Neural-network predictions for known or invented materials (not calculations).

Task: estimate the ML-HSE06 result for substitutional In on the Zn site (InZn) in ordered inverse spinel zinc orthotitanate (remark: further charges may be stable).
Answer: transition level ε(+1/0) measured from the VBM 3.69 eV

Q: What does ML-HSE06 give for substitutional Cl on the S site (ClS) in monoclinic Cu2CdSiTeS3 (Cm) (remark: further charges may be stable)?
A: The transition level ε(+1/0) measured from the VBM is 1.68 eV.

Task: estimate the ML-DD-RSH-CAM result for substitutional Li on the Zn site (LiZn) in orthorhombic ordered Hg0.5Zn0.5Se (Pna21) (remark: further charges may be stable).
Answer: transition level ε(+1/0) measured from the VBM 0.02 eV

Task: estimate the ML-r2SCAN with HSE06 band edges result for a native Ta interstitial (Ta_i) in monoclinic HfThTa3TeO11 (Pc) (remark: further charges may be stable).
Answer: transition level ε(+1/0) measured from the VBM 1.92 eV

Task: estimate the ML-r2SCAN with HSE06 band edges result for antisite Ta on the O sublattice (TaO) in monoclinic Hf2Ta2O9 (C2/c) (remark: further charges may be stable).
Answer: transition level ε(+1/0) measured from the VBM 3.93 eV

Task: estimate the ML-DD-RSH-CAM result for substitutional Li on the Na site (LiNa) in orthorhombic Na5RhO4 (P21212) (remark: further charges may be stable).
Answer: transition level ε(+1/0) measured from the VBM 1.49 eV

Q: What does ML-r2SCAN+rVV10 with HSE06 band edges give for substitutional Se on the Sb site (SeSb) in rhombohedral Mn4Sb2S7 (R3) (remark: further charges may be stable)?
A: The transition level ε(+1/0) measured from the VBM is 0.63 eV.

Task: estimate the ML-r2SCAN with HSE06 band edges result for Ta on Nb's site in MgNb2O6 (Pbcn) (remark: further charges may be stable).
Answer: transition level ε(+1/0) measured from the VBM 1.13 eV

Q: What does ML-r2SCAN with HSE06 band edges give for a native Rb interstitial (Rb_i) in hexagonal RbLiSeO4 (P63) (remark: further charges may be stable)?
A: The transition level ε(+1/0) measured from the VBM is 4.68 eV.

Q: What does ML-HSE06 give for substitutional Sn on the Mg site (SnMg) in trigonal BaMg2As2 (P-3m1) (remark: further charges may be stable)?
A: The transition level ε(+1/0) measured from the VBM is 1.18 eV.

Q: What does ML-r2SCAN with HSE06 band edges give for substitutional Se on the O site (SeO) in hexagonal Sn5W8O22 (P63/m) (remark: further charges may be stable)?
A: The transition level ε(+1/0) measured from the VBM is 0.31 eV.

Q: What does ML-r2SCAN with HSE06 band edges give for a native Ba interstitial (Ba_i) in monoclinic Ba2Ge3O8 (P21/c) (remark: further charges may be stable)?
A: The transition level ε(+1/0) measured from the VBM is 4.36 eV.